These calculated values have been blurred a little, so none is exact

Compound & System & Method & Kinetic barrier to long-range diffusion (along [0 0 1]) [eV] \\
\hline
quartz-type GeO2 & interstitially diffusing Br carrying total charge +1 & approximate r2SCAN & 1.01 \\